AlO6Pb2Ta (space group Fm-3m)
functional: ML-HSE06 hybrid DFT
estimated band gap: 3.84 eV